# Properties predicted by machine learning for possibly hypothetical materials

ML-HSE06 + spin-orbit coupling gives In0.5Ga0.5P/AlAs on GaAs0.3125P0.6875(001) (remark: this method failed a lab check) a conduction band offset ΔEc (positive if lower in In0.5Ga0.5P) of -0.31 eV. ML-HSE06 + spin-orbit coupling gives the interface of InxGa1−xAs (x = 0.625) with Zn0.5625Cd0.4375Se0.625Te0.375, (001) orientation, at the in-plane lattice constant of GaAs (remark: this method failed a lab check) a conduction band offset ΔEc (positive if lower in In0.625Ga0.375As) of 0.50 eV. ML-HSE06 + spin-orbit coupling gives the interface of Si1−xGex (x = 0.0625) with AlP, (001) orientation, at the in-plane lattice constant of GaP (remark: this method failed a lab check) a conduction band offset ΔEc (positive if lower in Si0.9375Ge0.0625) of -0.03 eV. ML-HSE06 + spin-orbit coupling predicts that the interface of HgxZn1−xTe (x = 0.3125) with In0.375Ga0.625As0.3125Sb0.6875, (001) orientation, at the in-plane lattice constant of GaSb (remark: this method failed a lab check) has a conduction band offset ΔEc (positive if lower in Hg0.3125Zn0.6875Te) of -0.50 eV. ML-HSE06 + spin-orbit coupling gives Hg0.5625Zn0.4375S/Al0.5Ga0.5As0.9375P0.0625 on GaAs(001) (remark: this method failed a lab check) a conduction band offset ΔEc (positive if lower in Hg0.5625Zn0.4375S) of 1.24 eV. ML-HSE06 + spin-orbit coupling gives the interface of AlxGa1−xN (x = 0.8125) with CdxZn1−xO (x = 0.25), (10−10) orientation, at the in-plane lattice constant of Al0.1875Ga0.8125N (remark: this method failed a lab check) a conduction band offset ΔEc (positive if lower in Al0.8125Ga0.1875N) of -1.58 eV. ML-HSE06 + spin-orbit coupling gives the interface of In0.125Al0.375Ga0.5P with InxAl1−xP (x = 0.1875), (110) orientation, at the in-plane lattice constant of Ge (remark: this method failed a lab check) a conduction band offset ΔEc (positive if lower in In0.125Al0.375Ga0.5P) of -0.17 eV. ML-HSE06 + spin-orbit coupling predicts that the interface of InAs with InxGa1−xAs (x = 0.5), (001) orientation, at the in-plane lattice constant of InP (remark: this method failed a lab check) has a conduction band offset ΔEc (positive if lower in InAs) of 0.19 eV. ML-HSE06 + spin-orbit coupling predicts that the interface of In0.3125Ga0.6875As0.75Sb0.25 with In0.5625Al0.1875Ga0.25P, (001) orientation, at the in-plane lattice constant of Zn0.4375Cd0.5625Se (remark: this method failed a lab check) has a conduction band offset ΔEc (positive if lower in In0.3125Ga0.6875As0.75Sb0.25) of 0.48 eV. ML-HSE06 + spin-orbit coupling gives Si0.875Ge0.125/CdSe on GaP0.375Sb0.625(001) (remark: this method failed a lab check) a conduction band offset ΔEc (positive if lower in Si0.875Ge0.125) of 0.03 eV. ML-HSE06 + spin-orbit coupling predicts that MgS0.5625Te0.4375/In0.25Ga0.75As0.25Sb0.75 on In0.25Al0.75Sb(001) (remark: this method failed a lab check) has a conduction band offset ΔEc (positive if lower in MgS0.5625Te0.4375) of -1.04 eV. ML-HSE06 + spin-orbit coupling gives the interface of In0.875Ga0.125As0.4375P0.5625 with InxAl1−xP (x = 0.5625), (001) orientation, at the in-plane lattice constant of GaSb (remark: this method failed a lab check) a conduction band offset ΔEc (positive if lower in In0.875Ga0.125As0.4375P0.5625) of 0.59 eV. ML-HSE06 + spin-orbit coupling predicts that Si0.78125Ge0.125Sn0.09375/Si0.6875Ge0.3125 on Ge(110) (remark: this method failed a lab check) has a conduction band offset ΔEc (positive if lower in Si0.78125Ge0.125Sn0.09375) of -0.01 eV. ML-HSE06 + spin-orbit coupling predicts that Al0.5625Ga0.4375P/Cd0.125Mg0.875S0.625Se0.375 on GaAs(001) (remark: this method failed a lab check) has a conduction band offset ΔEc (positive if lower in Al0.5625Ga0.4375P) of 0.28 eV. ML-HSE06 + spin-orbit coupling gives the interface of InxGa1−xP (x = 0.75) with ZnS1−xTex (x = 0.3125), (001) orientation, at the in-plane lattice constant of Zn0.375Mg0.625S (remark: this method failed a lab check) a conduction band offset ΔEc (positive if lower in In0.75Ga0.25P) of 0.30 eV. ML-HSE06 + spin-orbit coupling gives the interface of InxAl1−xP (x = 0.75) with InAs1−xPx (x = 0.25), (001) orientation, at the in-plane lattice constant of GaAs (remark: this method failed a lab check) a conduction band offset ΔEc (positive if lower in In0.75Al0.25P) of -0.69 eV. ML-HSE06 + spin-orbit coupling predicts that the interface of Hg0.3125Zn0.625Cd0.0625S0.625Se0.375 with MgS, (110) orientation, at the in-plane lattice constant of Hg0.3125Zn0.6875S0.9375Se0.0625 (remark: this method failed a lab check) has a conduction band offset ΔEc (positive if lower in Hg0.3125Zn0.625Cd0.0625S0.625Se0.375) of 1.28 eV. ML-HSE06 + spin-orbit coupling predicts that Al0.125Ga0.875P0.625Sb0.375/In0.9375Al0.0625P on GaAs(110) (remark: this method failed a lab check) has a conduction band offset ΔEc (positive if lower in Al0.125Ga0.875P0.625Sb0.375) of -0.30 eV. ML-HSE06 + spin-orbit coupling predicts that the interface of HgxCd1−xS (x = 0.3125) with InxAl1−xP (x = 0.5625), (110) orientation, at the in-plane lattice constant of In0.125Ga0.875As (remark: this method failed a lab check) has a conduction band offset ΔEc (positive if lower in Hg0.3125Cd0.6875S) of 1.13 eV. ML-HSE06 + spin-orbit coupling gives the interface of InxGa1−xAs (x = 0.6875) with In0.375Al0.5625Ga0.0625As, (110) orientation, at the in-plane lattice constant of Ge (remark: this method failed a lab check) a conduction band offset ΔEc (positive if lower in In0.6875Ga0.3125As) of 0.56 eV. ML-HSE06 + spin-orbit coupling gives the interface of AlAs1−xPx (x = 0.9375) with InxGa1−xP (x = 0.125), (001) orientation, at the in-plane lattice constant of In0.3125Ga0.6875As (remark: this method failed a lab check) a conduction band offset ΔEc (positive if lower in AlAs0.0625P0.9375) of 0.29 eV. ML-HSE06 + spin-orbit coupling gives the interface of AlAs1−xPx (x = 0.4375) with Al0.6875Ga0.3125As0.9375P0.0625, (110) orientation, at the in-plane lattice constant of Ge (remark: this method failed a lab check) a conduction band offset ΔEc (positive if lower in AlAs0.5625P0.4375) of 0.27 eV. ML-HSE06 + spin-orbit coupling gives In0.0625Al0.9375As0.3125P0.6875/GaAs on GaAs0.6P0.4(001) (remark: this method failed a lab check) a conduction band offset ΔEc (positive if lower in In0.0625Al0.9375As0.3125P0.6875) of 0.26 eV. ML-HSE06 + spin-orbit coupling gives the interface of InxGa1−xAs (x = 0.125) with Si, (001) orientation, at the in-plane lattice constant of Si (remark: this method failed a lab check) a conduction band offset ΔEc (positive if lower in In0.125Ga0.875As) of -0.28 eV. ML-HSE06 + spin-orbit coupling predicts that the interface of InAs with In0.1875Ga0.8125As0.25Sb0.75, (001) orientation, at the in-plane lattice constant of In0.625Al0.375As (remark: this method failed a lab check) has a conduction band offset ΔEc (positive if lower in InAs) of 0.68 eV. ML-HSE06 + spin-orbit coupling gives the interface of Si1−xGex (x = 0.3125) with Si0.65625Ge0.28125Sn0.0625, (110) orientation, at the in-plane lattice constant of Si0.5Ge0.5 (remark: this method failed a lab check) a conduction band offset ΔEc (positive if lower in Si0.6875Ge0.3125) of -0.01 eV. ML-HSE06 + spin-orbit coupling gives In0.375Al0.625P/Hg0.125Mg0.875S0.625Te0.375 on InP(001) (remark: this method failed a lab check) a conduction band offset ΔEc (positive if lower in In0.375Al0.625P) of 0.12 eV. ML-HSE06 + spin-orbit coupling predicts that the interface of Zn0.25Mg0.75S0.75Se0.25 with GaP, (001) orientation, at the in-plane lattice constant of GaAs0.375P0.625 (remark: this method failed a lab check) has a conduction band offset ΔEc (positive if lower in Zn0.25Mg0.75S0.75Se0.25) of -0.12 eV. ML-HSE06 + spin-orbit coupling predicts that the interface of ZnxMg1−xSe (x = 0.875) with Al0.9375Ga0.0625As0.6875Sb0.3125, (001) orientation, at the in-plane lattice constant of AlAs0.6875Sb0.3125 (remark: this method failed a lab check) has a conduction band offset ΔEc (positive if lower in Zn0.875Mg0.125Se) of 0.36 eV. ML-HSE06 + spin-orbit coupling gives Al0.375Ga0.625Sb/GaAs0.0625Sb0.9375 on Al0.375Ga0.625Sb(110) (remark: this method failed a lab check) a conduction band offset ΔEc (positive if lower in Al0.375Ga0.625Sb) of -0.46 eV. ML-HSE06 + spin-orbit coupling gives the interface of In0.5625Al0.125Ga0.3125As with Al0.75Ga0.25As0.9375Sb0.0625, (001) orientation, at the in-plane lattice constant of InP (remark: this method failed a lab check) a conduction band offset ΔEc (positive if lower in In0.5625Al0.125Ga0.3125As) of 0.64 eV. ML-HSE06 + spin-orbit coupling gives the interface of GaP with GaAs0.8125P0.0625Sb0.125, (001) orientation, at the in-plane lattice constant of AlAs (remark: this method failed a lab check) a conduction band offset ΔEc (positive if lower in GaP) of -0.01 eV.